Estimates, from a fitted model

# ML-estimated Debye characteristic temperature [K]; ML-estimated Young's modulus [gigapascals]; ML-estimated highest optical mode frequency [THz]
K2Pt3Se4, 124 21.0 7.3
Rh0.3Ru0.7, 513 412 7.6
CeGdCo10, 312 138 9.6
Na0.7Ca0.3Cu3Ru4O12, 530 210 20
NdAgGe, 294 122 6.0
TmCu3Bi4O12 (space group Im-3), 338 131 19
CuNb2Se4, 237 89 9.1
LuNi0.68Sn2.53Si0.6, 257 104 8.4